Predictions of a model fitted to DFT for materials that may not exist (not calculations):

ML-HSE06 with spin–orbit coupling run on ZnMgSe (Zn content 81.25%)/InAlSb (In content 37.5%) heterojunction (substrate: In₀.₁₂₅Al₀.₈₇₅Sb(001)) (remark: this method failed a lab check) finished: conduction-band offset (In₀.₃₇₅Al₀.₆₂₅Sb minus Zn₀.₈₁₂₅Mg₀.₁₈₇₅Se) = 0.89 eV
ML-HSE06 with spin–orbit coupling run on MgZnO (Mg content 37.5%)/GaN heterojunction (substrate: AlN(0001)) (remark: this method failed a lab check) finished: conduction-band offset (GaN minus Mg₀.₃₇₅Zn₀.₆₂₅O) = -0.13 eV